{"formula": "tetragonal Ga5Ir2", "sg": "P4/mbm", "xc": "ML-r2SCAN", "bulk modulus B [GPa]": 146}